Estimated by a model fitted to DFT

1. TaO2(100) [P42/mnm]/NdB6(111) [Pm-3m] junction: ML-predicted r2SCAN+rVV10 ideal work of separation (W_sep) 1.5 J/m²
2. P-3m1 SiTe2(0001) on I4/m Ti4O5(101): ML-predicted r2SCAN+rVV10 ideal work of separation (W_sep) 2.8 J/m²
3. AuSn4(001) [Ccce]/CeO2(111) [Fm-3m] junction: ML-predicted r2SCAN+rVV10 (remark: this method failed a lab check: work of separation) ideal work of separation (W_sep) 0.9 J/m²
4. Fd-3m ScNi2(111) on P-3m1 ZrSe2(0001): ML-predicted r2SCAN+rVV10 (remark: this method failed a lab check: work of separation) ideal work of separation (W_sep) 1.9 J/m²
5. In(101)/ZnWO4(010) interface: ML-predicted r2SCAN+rVV10 (remark: this method failed a lab check: a work of adhesion's change between two substrates) separation work 0.5 J/m²
6. SrY2O4(001) [Pnma]/ZnAl2O4(110) [Fd-3m] junction: ML-predicted r2SCAN+rVV10 ideal work of separation (W_sep) 1.8 J/m²
7. Cr3C(010) [Pnma]/NiSi(001) [Pnma] junction: ML-predicted r2SCAN+rVV10 ideal work of separation (W_sep) 5 J/m²
8. NdB6(111) [Pm-3m]/AgAlSe2(103) [I-42d] junction: ML-predicted r2SCAN+rVV10 (remark: this method failed a lab check: work of separation) ideal work of separation (W_sep) 0.9 J/m²
9. PdCoO2(01-12) [R-3m]/MoTe2(001) [P21/m] junction: ML-predicted r2SCAN+rVV10 ideal work of separation (W_sep) 0.8 J/m²
10. TiH2(101) [I4/mmm]/Ag3AsS4(110) [Pmn21] junction: ML-predicted r2SCAN+rVV10 (remark: this method failed a lab check: work of separation) ideal work of separation (W_sep) 1.5 J/m²
11. Pt(111)/PbWO4(001) interface: ML-predicted r2SCAN+rVV10 (remark: this method failed a lab check: a work of adhesion's change between two substrates) separation work 0.8 J/m²
12. Ce(001)/B-ended VB2(0001) interface: ML-predicted r2SCAN+rVV10 (remark: this method has passed no lab check, and failed one on pairs that react) separation work 4.4 J/m²
13. Pm-3m ZrRh3(110) on Fm-3m ErSb(100): ML-predicted r2SCAN+rVV10 ideal work of separation (W_sep) 2.9 J/m²
14. I41/amd Sn(101) on I4/mmm MoSi2(101): ML-predicted r2SCAN+rVV10 ideal work of separation (W_sep) 1.8 J/m²
15. Ta(100) [Im-3m]/ThSe2(100) [Pnma] junction: ML-predicted r2SCAN+rVV10 (remark: this method failed a lab check: work of separation) ideal work of separation (W_sep) 2 J/m²
16. FeNi3(100) [Pm-3m]/SrCl2(111) [Fm-3m] junction: ML-predicted r2SCAN+rVV10 (remark: this method failed a lab check: work of separation) ideal work of separation (W_sep) 0.7 J/m²